Predictions of a model fitted to DFT for known or invented materials (not simulated directly).

Calculations on C16H10MnCl2N10S2 [P-1] with ML-r2SCAN + SOC yield a r2SCAN band gap with spin-orbit coupling of 1.65 eV.

Calculations on FeZnK2F6 [Fm-3m] with ML-r2SCAN + SOC yield a r2SCAN band gap with spin-orbit coupling of 2.00 eV.

With ML-r2SCAN + SOC, we obtain for Na3TaSeS3 [R3m] a r2SCAN band gap with spin-orbit coupling of 3.37 eV.

With ML-r2SCAN + SOC, we obtain for antiperovskite Sr3PN [Pm-3m] a r2SCAN band gap with spin-orbit coupling of 0.81 eV.

Calculations on RbScSi3O8 [P-1] with ML-r2SCAN + SOC yield a r2SCAN band gap with spin-orbit coupling of 5.73 eV.

Calculations on In4Bi2Te3Se2S4 [P-1] with ML-r2SCAN + SOC yield a r2SCAN band gap with spin-orbit coupling of 0.97 eV.

Calculations on Bi25RuO40 [P21] with ML-r2SCAN + SOC yield a r2SCAN band gap with spin-orbit coupling of 1.18 eV.

With ML-r2SCAN + SOC, we obtain for K2Ag2GeS4 [Fddd] a r2SCAN band gap with spin-orbit coupling of 2.20 eV.